Estimates, from a fitted model

ML-estimated shear modulus [gigapascals]:
Ir2Ta7 is 119
Cd24Hf5 is 34.4
Be2GdScSi3 is 78
Eu1.97Ba0.03O3 is 58
Hf2O7Sm2 is 94
Cu0.5Ge0.92Si0.08Pb1.75S4 is 18.7
CaGa2O8Sr4 is 52
In1.98Ti0.02O3 is 64